Surrogate-model predictions for possibly hypothetical materials:

Calculations on an amorphous SiO2/HfO2 stack with a layer of titanium oxide with ML-r²SCAN (remark: a learned potential made the glass; this method failed a lab check; the HfO2 is largely crystalline) yield a threshold voltage shift of -0.090 V.

Calculations on Rh3Pt (112) [I4/mmm] with ML-r²SCAN yield a H adsorption energy (r2SCAN) of -0.64 eV.

With ML-r²SCAN, we obtain for the (C_H + H_C) defect complex in C13H17BrN2O [P21] (charge: 0) a formation energy of a close antisite pair of 1.09 eV.

With ML-r2SCAN with HSE06's shift, we obtain for a-Ga26Sb70S4 (remark: a learned potential made the glass; this method failed a lab check) a predicted optical band gap (Tauc) of 0.27 eV.